Estimates only: a machine-learned model predicted what each named method would give, and no value below is a calculation or measurement. Some random noise has been added.

With exchange and correlation described by ML-estimated DFT-HSE06, the binding energy (positive if they attract) (between neutral defects) for the manganese interstitial paired with the hydrogen interstitial in CuAu-I ordered In₀.₅Ga₀.₅As (modeled as an ordered alloy) is 2.2 eV.
The ML-estimated DFT-HSE06 value of the E$_{bind}$ (positive means attraction) for neutral pair from neutral constituents for the H–Cl complex (H$_\text{i}$–Cl$_\text{i}$) in Hf1 O4 Si1 (I4$_1$/amd, No. 141) is about 4.7 eV.
The binding energy (positive if they attract) (between neutral defects) for Hf_B-Y_B in h-BN, according to ML-estimated DFT-HSE06, is 1.62 eV.
Based on ML-estimated DFT-HSE06, the binding energy (neutral pair from neutral constituents, positive = bound) for a defect pair of a Mn dopant on a Si site and a W interstitial in Si2N2O (disilicon dinitride oxide) (Cmc21) is estimated at about 5.61 eV.
With exchange and correlation described by ML-estimated DFT-HSE06, the binding energy (positive if they attract) (between neutral defects) for a N–Ag defect pair (N(i)–Ag(i)) in 2H-WSe2 is 1.4 eV.
Note on the Al-Hf pair (Al_i–Hf_i) in cubic Sc2O3 (Ia-3, cubic): complex binding energy (neutral pair from neutral constituents, positive = bound) with ML-estimated DFT-HSE06 is -0.2 eV.
Q: What is the ML-estimated DFT-HSE06 E_bind (neutral pair from neutral constituents, isolated defects minus complex) for the (Ge_Zn–Cl_i) defect complex in zinc selenide (ZnSe)? A: about 2.3 eV.
The table lists the ML-estimated DFT-HSE06 binding energy of the complex for neutral pair from neutral constituents (energy released on pairing) for a defect pair of a vacant nitrogen site and a chromium interstitial in sinoite (Si2N2O) as about 4.9 eV.
If you need the pairing energy for neutral pair from neutral constituents (positive means attraction) for a pair made of the ruthenium interstitial and a missing titanium atom in tetragonal SrTiO<sub>3</sub>, ML-estimated DFT-HSE06 gives about 9.27 eV.
At the ML-estimated DFT-HSE06 level, the complex binding energy (neutral defects, positive = bound) for the Fe_i–Na_i center in cubic yttrium oxide (Ia-3, #206) is 0.7 eV.
The ML-estimated DFT-HSE06 association energy for neutral defects (energy cost of separating the pair) for the Mo_C–Hf_C complex in diamond (carbon) is 0.25 eV.
Checked the ML-estimated DFT-HSE06 pairing energy (neutral defects, positive = bound) for the Fe interstitial next to Br at the Te position in CdTe and got 0.4 eV.
Property: E_bind for neutral defects (> 0 is attractive); system: a defect pair of lithium incorporated on the hafnium sublattice and an interstitial scandium atom in ordered Hf0.5Zr0.5O2 (Pc, ordered alloy); ML-estimated DFT-HSE06 value: 9.0 eV.
ML-estimated DFT-HSE06 | a complex of interstitial vanadium and interstitial boron in Si2N2O (Cmc2_1, orthorhombic) | complex binding energy (neutral defects, energy released on pairing) | 3.4 eV
The ML-estimated DFT-HSE06 number for the binding energy (positive means attraction) for neutral defects of a pair made of a vacant As site and Fe substituting for Al in aluminum arsenide is about 0.8 eV.
The table lists the ML-estimated DFT-HSE06 pair binding energy (neutral defects, positive means attraction) for interstitial Au next to interstitial Cr in HfO2 (Pca21) as about 3.6 eV.
For a Sc–C defect pair (Sc_Ge–C_i) in quartz-type GeO2, the ML-estimated DFT-HSE06 association energy (> 0 is attractive) for neutral defects is 2.6 eV.
